Estimates only: a machine-learned model predicted what each named method would give, and no value below is a calculation or measurement. Some random noise has been added.

The interface segregation energy that ML-predicted DFT-r2SCAN assigns to an extra Na atom between lattice sites at the plane of contact between CaGe₂ (CaSi2 type) and Si (111) (remark: an idealized interface) is about -0.19 eV.
The segregation energy per dopant atom obtained with ML-predicted DFT-r2SCAN for an interface between NiSi (MnP type) and SiGe (100) containing one Cr atom in an interstitial position (remark: an idealized interface) is -2.5 eV.
We report the ML-predicted DFT-r2SCAN segregation energy (energy change on moving the dopant from inside the semiconductor to its most stable interface site) for the TiB₂/Si (111) heterointerface hosting the W interstitial (remark: an idealized interface) as about -2.6 eV.
We consider a single Ga atom replacing Si at the interface of SiGe (100) with an overlayer of TiGe₂ (remark: an idealized interface), for which the ML-predicted DFT-r2SCAN best-site segregation energy (interface minus semiconductor interior) is about -0.25 eV.
Evaluating the minimum segregation energy (interface minus semiconductor interior, at the most favourable site) for P at a site normally held by Si at the buried interface of Hf₅Ge₃-covered Si (111) (remark: an idealized interface) with ML-predicted DFT-r2SCAN gives -1.0 eV.
The value we adopt for the ML-predicted DFT-r2SCAN segregation energy per atom (most stable interface position minus a position inside the semiconductor) of Sc at an interstitial site at the junction of NbB (relaxed from COD 1511254) and Si (100) (remark: an idealized interface) is -3.3 eV.
The ML-predicted DFT-r2SCAN prediction for the dopant segregation energy of interstitial O at the plane of contact between Pt₃Si and SiGe (100) (remark: an idealized interface) is -0.71 eV.
Checked the ML-predicted DFT-r2SCAN interface segregation energy (lowest-energy interface site minus semiconductor bulk site) for interstitial Ti at the interface between Nb₃Pt (relaxed from COD 1538015) and Si (110) (remark: an idealized interface) and got -2.1 eV.
Question: For a substitutional Bi atom located at the Si (110)/RuO₂ (rutile type) boundary (remark: an idealized interface), what is the interfacial segregation energy in ML-predicted DFT-r2SCAN? Answer: about -0.94 eV.
For reference, the ML-predicted DFT-r2SCAN best-site segregation energy (interface minus semiconductor interior) for an extra Al atom between lattice sites where ReSi meets Si (111) (remark: an idealized interface) is -2.3 eV.
What does ML-predicted DFT-r2SCAN give for the interface segregation energy of B on the Si sublattice at the interface that Si (100) forms with Ir (fcc) (remark: an idealized interface)? -0.91 eV.
When one Ti atom in an interstitial position sitting between the a-Al₀.₆Hf₀.₄O₁.₇ film and the SiGe (100) surface (remark: an idealized interface; a learned potential made the glass) is treated with ML-predicted DFT-r2SCAN, the interfacial segregation energy (energy at the preferred interface site, taking the semiconductor interior as zero) is -2.30 eV.
Question: For one Zn atom in place of a host Ge atom placed at the In (body-centred tetragonal)-on-Ge (110) interface (remark: an idealized interface), what is the segregation energy (dopant energy at the best interface site minus that inside the semiconductor) in ML-predicted DFT-r2SCAN? Answer: -0.8 eV.
Q: What is the ML-predicted DFT-r2SCAN interface segregation energy (referenced to the dopant inside the semiconductor, negative if the best interface site attracts it) for the HfGe₂ (C49)/Si (100) heterointerface hosting Ge on a host lattice site (remark: an idealized interface)? A: -0.15 eV.
Next is the Fe interstitial at the interface of SiGe (110) with an overlayer of Ca (remark: an idealized interface), where ML-predicted DFT-r2SCAN puts the interfacial segregation energy (energy at the preferred interface site, taking the semiconductor interior as zero) at -1.61 eV.
Turning to the Al/Si (111) interface with a substitutional Be atom (remark: an idealized interface), the ML-predicted DFT-r2SCAN bulk-to-interface transfer energy (dopant energy at the best interface site minus that in the semiconductor) amounts to -1.36 eV.
The short answer is that the ML-predicted DFT-r2SCAN energy of segregation (dopant at the optimal interface site minus dopant in the semiconductor) for the Ge_Si substitutional defect at the interface that Si (100) forms with a-TiO₂ (remark: an idealized interface; a learned potential made the glass) is -0.4 eV.
When one H atom in an interstitial position sitting between the Ni₃Si film and the Ge (110) surface (remark: an idealized interface) is treated with ML-predicted DFT-r2SCAN, the best-site segregation energy (interface minus semiconductor interior) is about -1.1 eV.
